Estimates, from a fitted model

Input parameters for La0.95Sm0.05BiSSeO: ML-estimated band gap energy = 0.44 electron volts
In addition, the ML-estimated band gap of Tl2HgCl4 is 3.73 electron volts.
> what's the room-temperature ML-estimated band gap of PbCl0.9I0.1F?
4.83 eV
Inset: MnGe0.6Si0.4O3; ML-estimated band gap E_g = 4.1 eV.